Surrogate-model predictions

ML-HSE06 gives Nb on Ga's site next to interstitial H in β-Ga2O3 (C2/m) (remark: shallow levels aren't counted) a charge-state transition level (2+/+) referenced to the VBM of 3.11 eV.
ML-estimated HSE06 predicts that Cl on C's site next to S on C's site in 4H-SiC (P63mc) has a binding energy of the complex (positive = bound) for Cl_C^{3+} + S_C^{2+} ⇌ (Cl_C-S_C)^{5+} of -2.42 eV.
surrogate HSE06 predicts that In on Ga's site next to Zr on Ga's site in zinc-blende GaAs (F-43m) has a binding energy of the complex (positive = bound) for Fermi energy at the valence band edge of 0 eV.
ML-estimated HSE06 predicts that the complex formed by Mn on the In site and As on the In site in bixbyite In2O3 has a binding energy of the complex (positive = bound) for As_In^{2+} + Mn_In^{+} ⇌ (As_In-Mn_In)^{3+} of -0.34 eV.
ML-estimated HSE06 predicts that the complex formed by an O-site vacancy and Fe on the Hf site in monoclinic HfO2 has a binding energy of the complex (positive = bound) for Fe_Hf^{0} + V_O^{2+} ⇌ (Fe_Hf-V_O)^{2+} of 0.55 eV.